| Compound | Space group | Case | Functional | Surface energy [J m-2] |
|---|---|---|---|---|
| (100) CeHg2Bi surface | P4/mmm | - | ML-r2SCAN | 0.7 |
| (101) Gd2TiO5 surface | Pnma | - | ML-r²SCAN+U | 1.0 |
| (001) RbNaO surface | P4/nmm | - | ML-r2SCAN | 0.2 |
| TaCu4SbO9 | P1 | (010) surface | ML-r2SCAN | 1.0 |